baddeleyite-type ZrO<sub>2</sub> (111) with a CoAl (110) overlayer | ML-r²SCAN+rVV10 with HSE06 band edges | n-SBH 1.34 eV
NbYGd<sub>3</sub>Sb<sub>3</sub>O<sub>16</sub> (C2/m, No. 12), Si at the Nb position (Si<sub>Nb</sub>) | ML-r²SCAN with HSE06 band edges (remark: further charges may be stable) | acceptor ionization energy (0/-) 1.39 eV
Ca<sub>3</sub>BN<sub>3</sub> (P4/mmm, No. 123), N on the B site (N<sub>B</sub>) | ML-hybrid DFT (HSE06) (remark: further charges may be stable) | acceptor ionization energy (0/-) 1.12 eV
rubidium potassium chromium hydride (Rb<sub>2</sub>KCrH<sub>6</sub>) (P-3m1, No. 164), (0001) face | ML-DFT (r2SCAN) | surface energy 0.18 J/m^2